Estimates, from a fitted model

Columns: ML-estimated fundamental band gap [eV]; ML-estimated thermal expansion coefficient α [10⁻⁶/K]; ML-estimated ion-clamped dielectric constant; ML-estimated bulk modulus [GPa]
La₀.₉₅Ce₀.₀₅CuSeO: 2.74, 13.6, 6.9, 80
Ca₃Ce₂Br₂O₅: 3.08, 13.7, 3.6, 71
NaGaAs₂O₇: 4.85, 8.9, 3.1, 84
CeTlTe₂: 1.14, 14.6, 9, 31.5
CuTaN1.9P0.1: 1.54, 5.5, 12, 196
LiGaS₁₄: 2.52, 24.1, 4.7, 13.8
Cs3Bi0.95Sb1.05Br9: 2.38, 33.9, 4.4, 14.0
H₂Ru₆O₁₃: 0.58, 8.1, 12, 213
Rb2Mg2Si2O7: 6.86, 12.8, 2.5, 72
Rb₃TaS₄: 3.35, 30.8, 3.5, 17.3
Rb4(NbSe5)3: 1.55, 28.0, 6.1, 16.9
MnPdO₃: 0.96, 7.1, 9, 158
Dy₂NiMnS₆: 0.79, 13.7, 10, 72
Li2Na3As3O10: 5.07, 19.8, 2.5, 48.2
K13Cd3SbAs8: 0.97, 31.0, 6.6, 20.2
Cu2Cd0.4Zn0.6SnS4: 1.41, 9.3, 7.4, 69